Machine-learning estimates, not calculations

estimated r²SCAN+rVV10 gives NiAl(110) in contact with MgSiN2(100) (β-NaFeO2 type) (remark: this method failed its lab check) an interface separation energy of 1.81 J m⁻².
estimated r²SCAN+rVV10 gives a film of PdHg(101) on TiSi2(021) (Cmcm) a work of separation per unit area of 2.21 J m⁻².
estimated r²SCAN+rVV10 predicts that a film of ScTaO4(110) on La2Sn2O7(100) has a work of separation per unit area of 1.36 J m⁻².
estimated r²SCAN+rVV10 predicts that a film of K2UO4(001) on Hf2N2S(0001) has a work of separation per unit area of 0.39 J m⁻².
estimated r²SCAN+rVV10 predicts that a film of Al(111) on In4Sn3O12(001) (remark: this method failed a lab check: work of separation) has a work of separation per unit area of 2.44 J m⁻².
estimated r²SCAN+rVV10 predicts that R-3m Ge4As2Te7(0001) on P4/nmm BiOF(001) has a work of separation per unit area of 0.31 J m⁻².
estimated r²SCAN+rVV10 predicts that a film of HfIr3(111) on hexagonal Co(10-10) has a work of separation per unit area of 4.61 J m⁻².
estimated r²SCAN+rVV10 predicts that a film of Co2Si(001) on V3Ge(100) has a work of separation per unit area of 4.41 J m⁻².
estimated r²SCAN+rVV10 predicts that P312 SrGeTeO6(0001) on C2/c SnNb2O6(001) has a work of separation per unit area of 0.63 J m⁻².
estimated r²SCAN+rVV10 predicts that Fm-3m HfB12(100) on P6/mmm LaZn5(10-10) has a work of separation per unit area of 3.18 J m⁻².
estimated r²SCAN+rVV10 gives a film of Cu(110) on TaON(100) (remark: this method failed a lab check: work of separation) a work of separation per unit area of 1.29 J m⁻².
estimated r²SCAN+rVV10 predicts that Fe(110) in contact with CaTiO3(100) (orthorhombic perovskite type) (remark: this method failed a lab check: a work of adhesion's change between two substrates) has an interface separation energy of 1.61 J m⁻².
estimated r²SCAN+rVV10 predicts that a film of Ta2Ni(110) on MgI2(0001) (remark: this method failed a lab check: work of separation) has a work of separation per unit area of 0.54 J m⁻².
estimated r²SCAN+rVV10 predicts that Ni(111) in contact with ZnTiO3(10−14) (ilmenite type) (remark: this method failed a lab check: a work of adhesion's change between two substrates) has an interface separation energy of 1.58 J m⁻².
estimated r²SCAN+rVV10 predicts that Fd-3m YNi2(110) on P2/c MgWO4(110) (remark: this method failed a lab check: work of separation) has a work of separation per unit area of 2.51 J m⁻².
estimated r²SCAN+rVV10 predicts that Pt3Sn(111) in contact with Ta-ended TaN(0001) (tungsten carbide structure) (remark: this method has passed no lab check, and failed one on pairs that react) has an interface separation energy of 5.47 J m⁻².
estimated r²SCAN+rVV10 predicts that a film of V2AlC(0001) on Sb2Te2Se(0001) (remark: this method failed a lab check: work of separation) has a work of separation per unit area of 1.92 J m⁻².
estimated r²SCAN+rVV10 predicts that a film of Sm(0001) on DyH2(111) has a work of separation per unit area of 1.87 J m⁻².
estimated r²SCAN+rVV10 predicts that RuAl(110) in contact with LaInO3(100) (orthorhombic perovskite type) (remark: this method failed a lab check: a work of adhesion's change between two substrates) has an interface separation energy of 2.18 J m⁻².
estimated r²SCAN+rVV10 predicts that a film of Co2MnSi(111) on Ni3C(01-12) has a work of separation per unit area of 4.35 J m⁻².
estimated r²SCAN+rVV10 gives Fm-3m KH(100) on P-4m2 AlInP2(001) [zincblende (100)] a work of separation per unit area of 0.86 J m⁻².
estimated r²SCAN+rVV10 gives Fm-3m ScSe(100) on Fm-3m Cu(111) a work of separation per unit area of 1.57 J m⁻².
estimated r²SCAN+rVV10 predicts that a film of NiGe(001) on NdCd(110) has a work of separation per unit area of 2.42 J m⁻².
estimated r²SCAN+rVV10 predicts that Fm-3m LaSb(100) on Cmcm ZrSi2(010) has a work of separation per unit area of 1.59 J m⁻².
estimated r²SCAN+rVV10 gives R-3m CuRhO2(10-14) on I41/amd HfSiO4(101) a work of separation per unit area of 0.88 J m⁻².
estimated r²SCAN+rVV10 gives a film of Hf3AlN(001) on Ba3P14(010) (remark: this method failed a lab check: work of separation) a work of separation per unit area of 2.28 J m⁻².
estimated r²SCAN+rVV10 predicts that a film of BaO(100) on NdRhO3(001) has a work of separation per unit area of 1.15 J m⁻².
estimated r²SCAN+rVV10 predicts that a film of LuPd(110) on monoclinic BiVO4(110) (remark: this method failed a lab check: work of separation) has a work of separation per unit area of 2.61 J m⁻².
estimated r²SCAN+rVV10 predicts that a film of NaInSe2(10-14) on Nb2Se9(001) has a work of separation per unit area of 0.22 J m⁻².
estimated r²SCAN+rVV10 gives W(110) in contact with AlF3(10−10) (rhombohedral trifluoride type) (remark: this method failed a lab check: a work of adhesion's change between two substrates) an interface separation energy of 0.91 J m⁻².
estimated r²SCAN+rVV10 predicts that a film of trigonal La2O3(0001) on GaF3(10-14) has a work of separation per unit area of 1.92 J m⁻².
estimated r²SCAN+rVV10 predicts that Fd-3m LiGa(110) on I4/m Ti4O5(101) has a work of separation per unit area of 2.42 J m⁻².